Compound & Symmetry & System & Theory & Remark & Result \\
\hline
Ca5GaPt2 & I4/mcm & - & ML-r2SCAN meta-GGA & - & interband ε2 (1 eV) 34 \\
Ca2O8Se3 & P-1 & lithium incorporated on the calcium sublattice (Li_Ca) & ML-r²SCAN with HSE06 band edges & further charges may be stable & transition level below conduction band (0/-1) 3.7 eV \\
Cl6KPSr & P312 & - & ML-r²SCAN+rVV10 & - & hole density of states mass 12 m_e \\
AlMg2Sn3 & R-3m & - & ML-r2SCAN meta-GGA & - & hydrostatic bulk modulus 51 GPa \\
Sc32Tl8S21O3 & Cm & - & ML-r2SCAN meta-GGA & - & interband ε2 (1 eV) 26 \\
CsDyHgSe3 & Cmcm & - & ML-r²SCAN+rVV10 shifted to the HSE06 gap & - & efficiency of an ideal solar cell 0.5 μm thick by direct absorption 14 % \\
LaInWO6 & P-31c & - & ML-r2SCAN meta-GGA & - & electron mass (in the ab plane) 0.9 m_e \\
CrHf15NiSb14 & Pmmn & - & ML-r2SCAN meta-GGA & - & Young's modulus 147 GPa \\
As2EuGa2O7 & R32 & - & ML-r2SCAN meta-GGA & - & predicted least direct gap slope with log volume 2.2 eV \\
CoMn2W & F-43m & - & ML-r2SCAN meta-GGA & - & interband ε2 (5 eV) 12 \\
MgCd2SiP4 & Pc & - & ML-r²SCAN+rVV10 & - & isochoric specific heat at 298 K 0.44 J/(g K) \\
AgMgRh & P-62m & neutral silver vacancy (V_Ag), Ag-rich & ML-r2SCAN meta-GGA & - & unrelaxed formation energy 1.1 eV \\
CuTe2Y & I-42d & copper interstitial (Cu_i), in the growth that favours it most & ML-r²SCAN+rVV10 with HSE06 band edges & further charges may be stable & formation energy with Fermi level at valence band top (charge +1) 0.1 eV \\
AlIr9Sc2 & P4/mmm & - & ML-r2SCAN meta-GGA & - & net moment 0.00 μB/atom \\
Br6K2Mo & P42/mnm & - & ML-r2SCAN meta-GGA & - & volume 34 Å³/atom \\
Al4As4SZn & R3m & - & ML-r2SCAN meta-GGA & - & electronic polarisability 36 Å³ per formula unit \\
AlPSe3Te & P1 & - & ML-r²SCAN+rVV10 & - & predicted gap slope with log volume 3.4 eV \\
Cu4MnTl & F-43m & - & ML-r2SCAN meta-GGA & - & cohesive energy 3.4 eV/atom \\
O5Sc2Ti & Pnma & - & ML-r²SCAN shifted to the HSE06 gap & - & refractive index at 589 nm 2.2 \\
AsHfLa2 & Amm2 & - & ML-r2SCAN meta-GGA & - & hydrostatic bulk modulus 57 GPa \\
Ba2Ga3InPd4 & P-4m2 & - & ML-r2SCAN meta-GGA & - & lowest plasmon 11 eV \\
GeSe5Sr4 & I4 & (100) slab & ML-r²SCAN+rVV10 & - & predicted gap at face 2.4 eV \\
Ca4Cu3O10Zn3 & P-62c & - & ML-r2SCAN meta-GGA & - & elastic constant (C12) 96 GPa \\
HgMg2S3 & Fdd2 & neutral Mg vacancy, Mg-rich & ML-r2SCAN meta-GGA & - & change of net moment 0.0 μB \\